Predictions of a model fitted to DFT for known or invented materials (not first-principles results)

## In0.1875Al0.8125As0.75Sb0.25/Zn0.875Cd0.125S0.5Se0.375Te0.125 on InAs(110)
ML-HSE06 + SOC results
remark: this method failed a lab check
hole barrier from In₀.₁₈₇₅Al₀.₈₁₂₅As₀.₇₅Sb₀.₂₅ into Zn₀.₈₇₅Cd₀.₁₂₅S₀.₅Se₀.₃₇₅Te₀.₁₂₅: 0.6 eV

## AlGaAs (Al content 87.5%)/In₀.₂₅Al₀.₇₅As₀.₈₇₅Sb₀.₁₂₅ interface, coherently strained to (110)-oriented GaAs
ML-HSE06 + SOC results
remark: this method failed a lab check
hole barrier from Al₀.₈₇₅Ga₀.₁₂₅As into In₀.₂₅Al₀.₇₅As₀.₈₇₅Sb₀.₁₂₅: -0.5 eV

## indium antimonide/In₀.₂₅Al₀.₇₅As₀.₁₈₇₅Sb₀.₈₁₂₅ interface, coherently strained to (110)-oriented InAs
ML-HSE06 + SOC results
remark: this method failed a lab check
hole barrier from InSb into In₀.₂₅Al₀.₇₅As₀.₁₈₇₅Sb₀.₈₁₂₅: 0.7 eV

## CdSe0.0625Te0.9375/Hg0.6875Mg0.3125Te on CdTe(001)
ML-HSE06 + SOC results
remark: this method failed a lab check
hole barrier from CdSe₀.₀₆₂₅Te₀.₉₃₇₅ into Hg₀.₆₈₇₅Mg₀.₃₁₂₅Te: -0.2 eV